1. Si/Ge1−xSnx (x = 0.09375) heterostructure, coherently strained to (001)-oriented Si0.40625Ge0.59375: ML-HSE06+SOC (remark: this method failed a lab check) electron barrier from the first layer into the second 0.63 eV
2. TiNb5Pt2 (P-4m2): ML-DFT (r2SCAN) formation energy -0.53 eV per atom
3. CsZrInGeBr8 (P-1): ML-r²SCAN+rVV10 predicted band gap 2.08 eV
4. Lu12Zr10GePtO42 (P1): ML-hybrid DFT (HSE06) predicted band gap 4.20 eV